Estimated by a model fitted to DFT

monoclinic ZrO2, beryllium–calcium defect pair (BeZr–CaZr)
functional: estimated DFT-HSE06
E_bind for (Be_Zr–Ca_Zr)′′′′ from Be_Zr′′ + Ca_Zr′′ (positive if bound): -0.33 eV

hafnium zirconium oxide (HfZrO4) (Pc, #7), potassium–scandium defect pair (KHf–ScHf), ordered alloy structure
functional: ML-DFT-HSE06
E_bind for (K_Hf–Sc_Hf)′′′′ from K_Hf′′′ + Sc_Hf′ (positive if bound): -0.34 eV

gallium nitride (GaN), oxygen–tantalum defect pair (ON–TaGa)
functional: ML-predicted DFT-HSE06
E_bind for (O_N–Ta_Ga)^•• from O_N^• + Ta_Ga^• (positive if bound): -0.51 eV

monoclinic HfO2, arsenic–niobium defect pair (AsO–NbHf)
functional: ML-estimated DFT-HSE06
E_bind for neutral pair from neutral constituents (positive if bound): 2.31 eV